Estimates for ideal, clean interfaces

When a film of In (110) on Cs2ZrCl6 (100) is calculated with ML-r²SCAN+rVV10 (remark: this method failed a lab check: work of separation), the work of separation is 0.18 J/m².